Machine-learning estimates, not calculations

P63/mmc Co(10-10) on I4/mmm NbPd3(112) was studied in ML-r2SCAN+rVV10, where its interfacial work of separation equals 4.08 J/m^2.

Within ML-r2SCAN+rVV10, the orthorhombic Ir₂Si (100)/monoclinic TaON (111) interface (remark: this method failed a lab check: work of separation) is found to have an interfacial work of separation of 2.01 J/m^2.

Within ML-r2SCAN+rVV10, the tetragonal CuInS₂ (110)/cubic BaF₂ (110) interface is found to have an interfacial work of separation of 0.59 J/m^2.

Within ML-r2SCAN+rVV10, the tetragonal Hf₂Si (101)/tetragonal PbF₄ (001) interface (remark: this method failed a lab check: work of separation) is found to have an interfacial work of separation of 7.69 J/m^2.

the cubic LiAlGe (110)/orthorhombic LaScO₃ (001) interface was studied in ML-r2SCAN+rVV10, where its interfacial work of separation equals 1.89 J/m^2.

Within ML-r2SCAN+rVV10, I4/mmm ZrAl3(001) on Pm-3m TbMg(100) is found to have an interfacial work of separation of 2.54 J/m^2.

Within ML-r2SCAN+rVV10, the orthorhombic ScSi (010)/tetragonal TiH₂ (101) interface is found to have an interfacial work of separation of 1.68 J/m^2.

the tetragonal Nb₃Si₂ (111)/tetragonal TiAl (101) interface was studied in ML-r2SCAN+rVV10, where its interfacial work of separation equals 3.68 J/m^2.

P-3m1 Co2AlSi2(01-11) on Pnma La2TiO5(001) was studied in ML-r2SCAN+rVV10 (remark: this method failed a lab check: work of separation), where its interfacial work of separation equals 1.78 J/m^2.

P63/mmc Hf(0001) on P-4m2 Ga2AsP(112) [zincblende (110)] was studied in ML-r2SCAN+rVV10 (remark: this method failed a lab check: work of separation), where its interfacial work of separation equals 2.86 J/m^2.

Within ML-r2SCAN+rVV10, the cubic ErMg (111)/cubic TmTl (110) interface is found to have an interfacial work of separation of 2.07 J/m^2.

Within ML-r2SCAN+rVV10, the monoclinic NbAs₂ (201̄)/hexagonal Nb₃Se₄ (101̄0) interface is found to have an interfacial work of separation of 1.46 J/m^2.

Within ML-r2SCAN+rVV10, the rhombohedral PtCoO₂ (0001)/trigonal Tm₂O₂S (0001) interface (remark: this method failed a lab check: work of separation) is found to have an interfacial work of separation of 2.65 J/m^2.

the hexagonal Ti (0001)/orthorhombic NbB (001) interface was studied in ML-r2SCAN+rVV10, where its interfacial work of separation equals 4.96 J/m^2.

the tetragonal Mo₅Ge₃ (110)/cubic Rh₂P (110) interface was studied in ML-r2SCAN+rVV10, where its interfacial work of separation equals 3.22 J/m^2.

Within ML-r2SCAN+rVV10, the tetragonal Hf₅Te₄ (110)/cubic GeTe (100) interface (remark: this method failed a lab check: work of separation) is found to have an interfacial work of separation of 0.77 J/m^2.

the tetragonal Mo₂B (101)/monoclinic Ta₂Te₃ (201̄) interface was studied in ML-r2SCAN+rVV10, where its interfacial work of separation equals 1.44 J/m^2.

P6422 TaSi2(10-10) on I4/mcm Mo5Si3(110) was studied in ML-r2SCAN+rVV10, where its interfacial work of separation equals 4.17 J/m^2.

the tetragonal ZnCN₂ (110)/cubic Na₂Te (111) interface was studied in ML-r2SCAN+rVV10, where its interfacial work of separation equals 0.4 J/m^2.

Within ML-r2SCAN+rVV10, P63/mmc Tb(0001) on Fd-3m ZrW2(110) is found to have an interfacial work of separation of 3.92 J/m^2.

Within ML-r2SCAN+rVV10, the cubic SiC₂N₄ (100)/cubic Li₃Sb (100) interface is found to have an interfacial work of separation of 1.54 J/m^2.

Within ML-r2SCAN+rVV10, P-6m2 TaN(11-20) on Pm-3m YPt3(111) is found to have an interfacial work of separation of 4.31 J/m^2.

Within ML-r2SCAN+rVV10, the tetragonal Ir₃Si (001)/hexagonal TiB₂ (0001) interface is found to have an interfacial work of separation of 7.2 J/m^2.

Within ML-r2SCAN+rVV10, the tetragonal In (001)/orthorhombic TiSi (110) interface is found to have an interfacial work of separation of 1.68 J/m^2.